Machine-learning estimates, not calculations

Diffusion of interstitial Lu in 4H-silicon carbide (q=+1) was studied in ML-predicted DFT (r2SCAN), where its migration barrier equals 2.29 eV.

Within ML-estimated DFT (r2SCAN), diffusion of interstitial Cu in zinc blende boron arsenide (q=+2) is found to have a migration barrier of 1.32 eV.

Ga migration by the interstitial mechanism in ZnSe (F-43m) (zinc-blende, charge +3) was studied in estimated DFT (r2SCAN), where its migration barrier equals 1.27 eV.

Diffusion of interstitial As in zinc blende ZnTe (q=+1) was studied in surrogate DFT (r2SCAN), where its migration barrier equals 0.47 eV.